{"compound": "Ba2 Ni1 O12 W3", "space_group": "R-3m", "method": "ML-r2SCAN+U", "K/μ": 1.87}
{"compound": "SrCaFe7C2", "space_group": "Ia-3", "method": "ML-r2SCAN", "K/μ": 1.82}
{"compound": "Ba3 O5 Sn1", "space_group": "R3m", "method": "ML-r2SCAN", "K/μ": 2.42}
{"compound": "ordered Hf2LiAs0.5P0.5", "space_group": "I-42m", "method": "ML-r2SCAN", "K/μ": 1.61}
{"compound": "ordered Mg0.5Hg0.5GeAs2", "space_group": "I-4", "method": "ML-r2SCAN+rVV10", "K/μ": 2.07}
{"compound": "Cu1 In2 N1 Sr6", "space_group": "C2/m", "method": "ML-r2SCAN", "K/μ": 1.80}
{"compound": "Ag1 As4 Se8", "space_group": "F-43m", "method": "ML-r2SCAN", "K/μ": 5.31}
{"compound": "Al1 Mn1 O4", "space_group": "P2_1/c", "method": "ML-r2SCAN+U", "K/μ": 1.72}
{"compound": "Mg6 Pd1 Zr2", "space_group": "P-3m1", "method": "ML-r2SCAN", "K/μ": 2.17}
{"compound": "Ga5 Rh6 Sc2 Sn1 Y4", "space_group": "P-3m1", "method": "ML-r2SCAN", "K/μ": 3.23}
{"compound": "Ca2Se2InGa3", "space_group": "Cm", "method": "ML-r2SCAN", "K/μ": 1.64}
{"compound": "Ca5 Nb3", "space_group": "Pmm2", "method": "ML-r2SCAN", "K/μ": 1.87}
{"compound": "N5 W1 Y3", "space_group": "I4/mcm", "method": "ML-r2SCAN", "K/μ": 1.79}
{"compound": "Al4 Au2 Y3", "space_group": "C2/m", "method": "ML-r2SCAN", "K/μ": 1.62}
{"compound": "Cu1 Fe1 Mn2 O10 Sr3", "space_group": "P4mm", "method": "ML-r2SCAN+U", "K/μ": 1.71}
{"compound": "GdCo12P6", "space_group": "R-3m", "method": "ML-r2SCAN", "K/μ": 1.92}